Predictions of a model fitted to DFT for possibly hypothetical materials

Compound; Space group; System; Functional; Remark; E_vac − E_VBM [eV]
triclinic C12H8CdN2O3S2 (111) surface; P-1, No. 2; from the bulk band edges; ML-HSE06; -; 6.4
trigonal Ca2SnPF3 (01-11) surface; P-3m1, No. 164; from the bulk band edges; ML-HSE06; -; 3.7
cubic CuIn3O6 (111) surface; Ia-3, No. 206; from the bulk band edges; ML-HSE06; -; 7.3
monoclinic SrBi2O4 (001) surface; C2/m, No. 12; from the bulk band edges; ML-HSE06; -; 5.7
triclinic KRb6Tl2Ag3F18 (012) surface; P1, No. 1; from the bulk band edges; ML-r²SCAN; -; 5.9
tetragonal Li2MgGeS4 (101) surface; I-42m, No. 121; from the bulk band edges; ML-r²SCAN; -; 6.0
monoclinic Na3Pr2YO6 (101) surface; C2/m, No. 12; from the bulk band edges; ML-r²SCAN; 4f levels left out; 4.7
tetragonal Zn2SnSiP4 (103) surface; I-4, No. 82; from the bulk band edges; ML-HSE06; -; 5.7